Neural-network predictions for real and hypothetical materials:

Within ML-r²SCAN, Zr2Ir2GaBi (space group I-42d) (at 300 K) is found to have a percentage share of four-phonon interactions in the scattering of heat-conducting phonons of 3.3. C9H10N4O3 (space group P-1) (300 K) was studied in ML-r²SCAN, where its percentage share of four-phonon interactions in the scattering of heat-conducting phonons equals 22. MoGe3P5 (space group Pbam) (at 300 K) was studied in ML-r²SCAN, where its percentage share of four-phonon interactions in the scattering of heat-conducting phonons equals 4.5. As3PdO6 (space group R3) (300 K) was studied in ML-r2SCAN+U, where its percentage share of four-phonon interactions in the scattering of heat-conducting phonons equals 14. Within ML-r2SCAN+rVV10, Ba2CaSb2 (space group P-3m1) (at 300 K) is found to have a percentage share of four-phonon interactions in the scattering of heat-conducting phonons of 9. MgY2F8 (space group P21/c) (at 300 K) was studied in ML-r²SCAN, where its percentage share of four-phonon interactions in the scattering of heat-conducting phonons equals 9. Within ML-r²SCAN, Nd5Mn3Zn3Bi3AsS16 (space group Pm) (300 K) is found to have a percentage share of four-phonon interactions in the scattering of heat-conducting phonons of 11. Mo2SeS3 (space group P-6m2) (300 K) was studied in ML-r2SCAN+rVV10, where its percentage share of four-phonon interactions in the scattering of heat-conducting phonons equals 2.4. Within ML-r²SCAN, CaSiP2 (space group I-42d) (300 K) is found to have a percentage share of four-phonon interactions in the scattering of heat-conducting phonons of 16. SrMnSi2O6 (space group C2/c) (at 300 K) was studied in ML-r2SCAN+U, where its percentage share of four-phonon interactions in the scattering of heat-conducting phonons equals 7. Sr3Zn2O6 (space group I23) (300 K) was studied in ML-r2SCAN+U, where its percentage share of four-phonon interactions in the scattering of heat-conducting phonons equals 8. Within ML-r²SCAN, BaSbPO6 (space group P312) (300 K) is found to have a percentage share of four-phonon interactions in the scattering of heat-conducting phonons of 5.6. Y3Co2Bi6I4O30 (space group C2/c) (300 K) was studied in ML-r²SCAN, where its percentage share of four-phonon interactions in the scattering of heat-conducting phonons equals 9. Within ML-r²SCAN, Sr3Nb2O8 (space group C2/c) (300 K) is found to have a percentage share of four-phonon interactions in the scattering of heat-conducting phonons of 4.8. K3Li3As2 (space group R-3m) (300 K) was studied in ML-r2SCAN+rVV10, where its percentage share of four-phonon interactions in the scattering of heat-conducting phonons equals 15. Within ML-r²SCAN, Ba2(CN2)Cl2 (space group C2/m) (300 K) is found to have a percentage share of four-phonon interactions in the scattering of heat-conducting phonons of 15. Te2SO7 (space group Pmn2_1) (300 K) was studied in ML-r2SCAN+rVV10, where its percentage share of four-phonon interactions in the scattering of heat-conducting phonons equals 14. Within ML-r²SCAN, Ra2SrSeO6 (space group Fm-3m) (300 K) is found to have a percentage share of four-phonon interactions in the scattering of heat-conducting phonons of 16. Within ML-r2SCAN+rVV10, matlockite-type NdOCl (300 K) is found to have a percentage share of four-phonon interactions in the scattering of heat-conducting phonons of 8. Within ML-r2SCAN+rVV10, Pb15RuTe24 (space group P1) (300 K) is found to have a percentage share of four-phonon interactions in the scattering of heat-conducting phonons of 13. CdZnSi2P4 (space group I-4) (300 K) was studied in ML-r2SCAN+rVV10, where its percentage share of four-phonon interactions in the scattering of heat-conducting phonons equals 8. Within ML-r²SCAN, CaGeF6 (space group R-3) (at 300 K) is found to have a percentage share of four-phonon interactions in the scattering of heat-conducting phonons of 38. Within ML-r2SCAN+rVV10, Mg3Sc2S6 (space group Aea2) (300 K) is found to have a percentage share of four-phonon interactions in the scattering of heat-conducting phonons of 9. Within ML-r2SCAN+rVV10, Ca2MgAs2 (space group Cmc2_1) (300 K) is found to have a percentage share of four-phonon interactions in the scattering of heat-conducting phonons of 6. LiCa12YMg4S18 (space group I4/mmm) (at 300 K) was studied in ML-r²SCAN, where its percentage share of four-phonon interactions in the scattering of heat-conducting phonons equals 13. LaSc(BO3)2 (space group I-42d) (at 300 K) was studied in ML-r²SCAN, where its percentage share of four-phonon interactions in the scattering of heat-conducting phonons equals 15. Within ML-r2SCAN+rVV10, BeCl2 (space group Ibam) (300 K) is found to have a percentage share of four-phonon interactions in the scattering of heat-conducting phonons of 23. CuMg(SeO4)2 (space group P21/c) (at 300 K) was studied in ML-r²SCAN, where its percentage share of four-phonon interactions in the scattering of heat-conducting phonons equals 10. Ca6PtO8 (space group Fm-3m) (300 K) was studied in ML-r²SCAN, where its percentage share of four-phonon interactions in the scattering of heat-conducting phonons equals 3.7. SrVO3F (space group P2_1/c) (300 K) was studied in ML-r²SCAN, where its percentage share of four-phonon interactions in the scattering of heat-conducting phonons equals 13. Within ML-r²SCAN, CaTm2Te4 (space group Pnma) (300 K) is found to have a percentage share of four-phonon interactions in the scattering of heat-conducting phonons of 7. Within ML-r²SCAN, BiInS3 (space group Pnma) (300 K) is found to have a percentage share of four-phonon interactions in the scattering of heat-conducting phonons of 8.